These calculated values have been blurred a little, so none is exact

wurtzite AlN (P63mc), interstitial H next to interstitial N by approximate HSE06 => +2/+1 ionization level above the VBM 0.56 eV
bixbyite Y2O3, Cl on O's site by approximate HSE06 => thermodynamic charge transition level (0/-1) from the valence band 5.39 eV